## orthorhombic ordered Zr₀.₅Ti₁.₅VCuW₆ (Amm2)
ML-r2SCAN meta-GGA results
plasma frequency: 3.57 eV

## orthorhombic ScCrMo (Imma)
ML-r2SCAN meta-GGA results
shear modulus: 45.6 GPa